Machine-learning estimates, not calculations

Crystal, Case, Theory, Binding energy associated with N_O(+4) + Na_Hf(-1) → N_O–Na_Hf(+3) [eV]
monoclinic HfO2, one Na atom in place of a host Hf atom as a nearest neighbour of N substituting for O, ML-HSE06, 3.33